# Estimates from a network trained on simulations for possibly hypothetical materials (not first-principles results)

ML-HSE06 run on BiSrO(AsO4) in P-1, (100) surface, from the bulk band edges finished: ionization potential = 6.39 eV
ML-r2SCAN run on orthorhombic La₂UO₆ in Immm finished: mean electron effective mass = 4.5 electron masses
ML-r2SCAN run on orthorhombic Ru₇IrB₁₆ in Imm2 finished: bulk modulus = 306 GPa
ML-r2SCAN+rVV10 with HSE06 band edges run on P63/mmc Zr2InN(0001) on Fm-3m Na2S(110) (remark: this method failed a lab check) finished: electron barrier = 0.04 eV
ML-r2SCAN run on orthorhombic ErCo₃B₂ in Imm2 finished: formation energy = -0.42 eV per atom
ML-r2SCAN run on monoclinic Li₆ZnSiAg₂Se₅S₂ in P2₁, (111) surface finished: ionization potential = 5.16 eV
ML-r2SCAN+rVV10 run on monoclinic KSb₃S₅ in P2₁/c (remark: without LO-TO splitting) finished: highest zone-center phonon frequency = 356 cm⁻¹
ML-r2SCAN+rVV10 run on a-B–Y–Si–O (15.8 at.% B, 15.4 at.% Y, 7.3 at.% Si and 61.5 at.% O) (remark: a learned potential made the glass) finished: formation energy = -3.21 eV/atom
ML-HSE06 run on CsRb2VSe3S in Pnma, Mn on Cs's site (remark: further charges may be stable) finished: transition level above valence band (0/-1) = 2.10 eV
ML-r2SCAN on a learned potential's paths run on cubic Ag₃PS₄ in P4̄3n, silver interstitial migration, ion charge: 1, path: the easiest finished: migration barrier = 0.10 eV
ML-r2SCAN+rVV10 with HSE06 band edges run on monoclinic Sr₆SeS₅ in C2/m, yttrium replacing strontium, under the most favorable growth conditions for the defect (remark: further charges may be stable) finished: formation energy with Fermi level in mid gap = -1.03 eV
ML-r2SCAN+rVV10 run on monoclinic Cu₂SiS₃(010)/tetragonal YVO₄(100) (remark: this method failed a lab check) finished: work of separation = 0.86 J/m²
ML-r2SCAN run on trigonal La₄Al₂N₃ in P3̄m1 finished: bulk modulus = 82 GPa
ML-r2SCAN+rVV10 run on orthorhombic AgH₂ in Pbca finished: formation energy = 0.20 eV per atom
ML-r2SCAN with HSE06 band edges run on Ba5SeTe4 in C2/m, La on Ba's site (remark: further charges may be stable) finished: transition level above valence band (+1/0) = 2.34 eV
ML-r2SCAN with HSE06's shift run on a-SnSiP (atomic ratio Sn:Si:P = 6:8:86) (remark: a learned potential made the glass; this method failed a lab check) finished: estimated Tauc gap = 1.36 eV
ML-r2SCAN+rVV10 run on a-Si–Al–B–O (18.2 at.% Si, 12 at.% Al, 6.2 at.% B and 63.6 at.% O) (remark: a learned potential made the glass) finished: formation energy = -2.94 eV/atom
ML-r2SCAN+rVV10 run on ML Bi₂Se₃ contacted by Ta₂Se finished: unrelaxed work of separation = 0.33 J/m²
ML-r2SCAN+U run on monoclinic C₁₄H₁₅N₃OS in P2₁ finished: formation energy = -0.08 eV per atom
ML-r2SCAN run on amorphous Si57Y35Ta8 oxide (remark: a learned potential made the glass) finished: estimated gap with tail states = 4.36 eV
ML-r2SCAN run on trigonal Ca₃Au₂Bi in P3̄m1 (remark: without LO-TO splitting) finished: highest zone-center phonon frequency = 194 cm⁻¹
ML-r2SCAN+rVV10 run on tetragonal SrSn₂SO₄ in P4̄2₁m finished: bulk modulus = 76 GPa
ML-r2SCAN run on monoclinic LaNi₃ in Cm finished: shear modulus = 34.7 GPa
ML-r2SCAN+rVV10 run on monolayer MoSi2N4 on Td-WTe2 finished: unrelaxed work of separation = 0.26 J/m²
ML-r2SCAN run on Sc5TiP6 in C2/m, Sc and Ti on each other's sites, charge: 0 finished: energy to exchange two nearby atoms = 0.07 eV
ML-r2SCAN run on cubic ZrRhCrIn in F4̄3m finished: plasma frequency = 2.84 eV
ML-r2SCAN+rVV10 run on Ca3Mg3Te2S12 in R3 finished: bulk modulus = 54 GPa
ML-r2SCAN run on trigonal Li₄Cu₂Te₃ in P3̄m1, (011̄1) surface finished: surface energy = 0.26 J/m²
ML-r2SCAN with HSE06 band edges run on NbRh₃ on a diamond(110) substrate (remark: this method failed a lab check) finished: electron barrier = 4.29 eV
ML-HSE06 run on tetragonal Sr₂GaTaO₆ in I4/m, iron replacing tantalum (remark: further charges may be stable) finished: transition level above valence band (0/-1) = 1.33 eV
ML-r2SCAN run on a-Si–B–Al–Zr–O (21.3 at.% Si, 5.2 at.% B, 4.5 at.% Al, 3.8 at.% Zr and 65 at.% O) (remark: a learned potential made the glass) finished: static dielectric constant = 5.03
ML-r2SCAN run on Ca in Im-3m, dilute Zn solute finished: heat of solution from its element = 0.24 eV